ML estimates for possibly hypothetical materials (not simulated directly)

1. Ba2InTaO6 [Pnma]: ML-r2SCAN C12 98 GPa